Please note that all values here are machine-learned estimates of the indicated method's results, not actual calculations or measurements. Some random noise has been added.

The segregation energy (minimum dopant energy over interface sites minus its energy within the semiconductor) that ML-r²SCAN assigns to an extra nickel atom between lattice sites placed at the Rh2Sb-on-Si (001) interface (remark: an idealized interface) is -1.5 eV.
The entry for Nb (110) on anti-rutile-structured Ti2N (111) with 9.3 atoms of fluorine per square nanometre between them (remark: not checked against measurements) records the ML-r²SCAN relaxed separation energy per unit area as 0.6 J/m².
Q: What is the ML-HSE06 interstitial trapping energy (energy before capture minus energy after, neutral charge states throughout) for the defect in diamond-cubic Ge (Fd-3m) made by adding the Na_i defect to a vacancy whose nearest neighbours include three Al? A: 1.07 eV.
Evaluating the capture energy (drop in energy on adding one neutral interstitial to the neutral cluster) for the defect in diamond cubic Si made by adding cobalt at an interstitial site to a cluster of three C substituted next to a vacancy with ML-HSE06 gives about 2.2 eV.
Checked the ML-HSE06 binding energy (neutral defects, energy cost of separating the pair) for the H_Se–Au_Zn pair in zinc-blende ZnSe (F-43m) and got 1.53 eV.
Estimated interfacial segregation energy for an interstitial hafnium atom at the RuO2/Si (110) interface (remark: an idealized interface) (ML-r²SCAN): about -4.02 eV.
The ML-r²SCAN prediction for the relaxed work of separation (cost per unit area of detaching the film, with the impurity on the more favourable face) of a layer of Ru (0001) on a substrate of X1 oxyorthosilicate-structured La2SiO5 (-101) with boron at 0.18 monolayer coverage sandwiched between them (remark: not checked against measurements) is 1.1 J/m².
Here the relaxed interfacial work of separation for a layer of Pd (111) on a substrate of tugarinovite-structured MoO2 (100) with a sheet density of 7.3e14 chlorine atoms per cm² sandwiched between them (remark: this method has passed no lab check, and failed one on pairs that react) is given by ML-r2SCAN+rVV10 as about 0.93 J/m².
Estimated dopant segregation energy for the ruthenium interstitial at the interface that Ge (001) forms with PdGe (remark: an idealized interface) (ML-r²SCAN): about -2.48 eV.
When the Cu (001)-on-TiSi-ended Mn5Si3-structured Ti5Si3 (0001) interface carrying magnesium impurities at 9.4e14 cm⁻² (remark: not checked against measurements) is treated with ML-r²SCAN, the work of adhesion (energy per area to part the interface into relaxed surfaces, leaving the impurity where the energy is lower) is 2.0 J/m².
Turning to oxygen substituting for Se and an added titanium atom on top of the layer on neighbouring sites in ML WSe2, the ML-HSE06 defect-pair binding energy (all species neutral, positive for attraction) amounts to 1.85 eV.
